Surrogate-model predictions

ML-estimated r²SCAN+rVV10 predicts that I4/mmm MoSi2(001) on P6/mmm YSi2(10-10) has a work of separation (WoS) of 2.19 J/m^2.